Estimated by a model fitted to DFT

crystal & theory & remark & interfacial work of separation [J m-2] \\
\hline
orthorhombic HfSi$_{2}$ (010) on rhombohedral Ge$_{4}$As$_{2}$Te$_{7}$ (0001) & estimated r²SCAN+rVV10 & this method failed a lab check: work of separation & 1.7 \\
P63/mmc Ti2GaN(0001) on P42/mnm MoO2(100) & estimated r²SCAN+rVV10 & - & 4.73 \\
cubic NiAl (110) on orthorhombic Pd$_{3}$Te$_{2}$ (010) & estimated r²SCAN+rVV10 & - & 2.23 \\
orthorhombic PtSi (011) on orthorhombic Ba$_{2}$ZnBi$_{2}$ (011) & estimated r²SCAN+rVV10 & this method failed a lab check: work of separation & 1.35 \\
cubic LaZn (110) on orthorhombic Li$_{2}$PdO$_{2}$ (001) & estimated r²SCAN+rVV10 & this method failed a lab check: work of separation & 1.5 \\
rhombohedral Al$_{2}$O$_{3}$ (0001) on orthorhombic ZnO$_{2}$H$_{2}$ (010) & estimated r²SCAN+rVV10 & - & 1.93 \\
orthorhombic Rb$_{2}$P$_{3}$ (001) on rhombohedral KNdTe$_{2}$ (10$\bar{1}$4) & estimated r²SCAN+rVV10 & - & 0.28 \\
cubic YbHg (110) on cubic LuRh$_{2}$ (111) & estimated r²SCAN+rVV10 & - & 3.02 \\